Estimates from a network trained on simulations for known or invented materials.

Task: estimate the ML-r²SCAN+rVV10 result for the (001) facet of MgCdZnAs₂ in I4₁/acd.
Answer: ionisation energy 4.46 eV

Task: estimate the ML-r²SCAN+rVV10 result for the (100) facet of Tl₂CuTaTe₄ in C2/c.
Answer: ionisation energy 4.65 eV

Q: What does ML-r2SCAN give for the (112) facet of CaY₂Co₂Si₃O₁₂ in I4₁/acd?
A: The ionisation energy is 4.56 eV.

Task: estimate the ML-PBEsol result for the (021) facet of SrNb₂O₆ in Pbcn.
Answer: ionisation energy 6.89 eV

Task: estimate the ML-r²SCAN+rVV10 result for the (010) surface of Cs2PoS2 in Cmc21.
Answer: ionisation energy 3.11 eV

Q: What does ML-r2SCAN give for the (210) facet of NaB₃O₅ in Pna2₁?
A: The ionisation energy is 6.57 eV.

Task: estimate the ML-r2SCAN result for the (103̄) facet of YTa₃N₆ in P2₁/m.
Answer: ionisation energy 5.46 eV

Task: estimate the ML-r2SCAN result for the (010) facet of ordered MgSe₀.₅S₀.₅ in Pnma.
Answer: ionisation energy 6.06 eV

Q: What does ML-r2SCAN give for the (010) facet of Cs₄ZnO₃ in P1̄?
A: The ionisation energy is 1.84 eV.

Task: estimate the ML-r2SCAN result for the (001) facet of NaCuAl₂Te₄ in C2.
Answer: ionisation energy 4.81 eV

Q: What does ML-r2SCAN give for the (100) facet of CaSO₃ in P2₁/c?
A: The ionisation energy is 6.24 eV.

Task: estimate the ML-r2SCAN result for the (010) facet of Sr₃MnCO₇ in Cmcm.
Answer: ionisation energy 3.58 eV

Task: estimate the ML-r2SCAN result for the (102) facet of CdSnAs₂ in I4̄2d.
Answer: ionisation energy 5.10 eV

Q: What does ML-r2SCAN give for the (100) facet of Ra(SCN)₂ in C2/c?
A: The ionisation energy is 6.67 eV.

Q: What does ML-r²SCAN+rVV10 give for the (001) facet of ReO₂Cl₃ in Cmce?
A: The ionisation energy is 7.89 eV.

Task: estimate the ML-r²SCAN+rVV10 result for the (0001) facet of KBa₂InTe₃ in R3m.
Answer: ionisation energy 3.47 eV

Q: What does ML-r²SCAN+D4 give for the (100) facet of Gd₃NTe₃ in Pnma?
A: The ionisation energy is 5.00 eV.

Task: estimate the ML-r²SCAN+rVV10 result for the (110) surface of Li2Tl2Si3SnSb9Se22 in C2/c.
Answer: ionisation energy 4.97 eV

Task: estimate the ML-r²SCAN+rVV10 result for the (-111) surface of LiGdP2S6 in P-1.
Answer: ionisation energy 6.41 eV

Task: estimate the ML-r2SCAN result for the (112̄0) facet of Sr₂₄Zr₅ReO₃₆ in P3̄.
Answer: ionisation energy 2.23 eV

Task: estimate the ML-r2SCAN result for the (010) facet of ordered In₀.₂₅Ga₀.₇₅P in Pmn2₁.
Answer: ionisation energy 5.42 eV

Task: estimate the ML-r²SCAN+rVV10 result for the (131) facet of NaCaAsO₄ in Cmc2₁.
Answer: ionisation energy 6.23 eV

Task: estimate the ML-r2SCAN result for the (112) surface of ZnBe3Te4 in P-4m2.
Answer: ionisation energy 5.54 eV

Task: estimate the ML-r2SCAN result for the (151) facet of CsLaCdTe₃ in Cmcm.
Answer: ionisation energy 4.64 eV

Q: What does ML-r2SCAN give for the (010) facet of ZnC₆O₃NH₁₄Cl in P1̄?
A: The ionisation energy is 6.41 eV.

Q: What does ML-r²SCAN+D4 give for the (0001) facet of Y₂GeSe₄ in R3̄m?
A: The ionisation energy is 6.38 eV.

Q: What does ML-r²SCAN+rVV10 give for the (110) facet of Ca₃MgGa₄SnP₈ in Cmce?
A: The ionisation energy is 4.66 eV.

Q: What does ML-r²SCAN+rVV10 give for the (001) facet of ordered In₀.₅Ga₀.₅P in Pmc2₁?
A: The ionisation energy is 5.35 eV.

Q: What does ML-r²SCAN+rVV10 give for the (011) facet of Pt₉SiP₂₀ in P2₁/c?
A: The ionisation energy is 5.33 eV.

Task: estimate the ML-r²SCAN+rVV10 result for the (010) facet of ZnGaSbTe in Pmn2₁.
Answer: ionisation energy 4.77 eV

Task: estimate the ML-r²SCAN+rVV10 result for the (12̄0) facet of SnSiO₂F₄ in P1̄.
Answer: ionisation energy 9.30 eV

Q: What does ML-r2SCAN give for the (130) surface of Zn2InNS2 in Imm2?
A: The ionisation energy is 5.84 eV.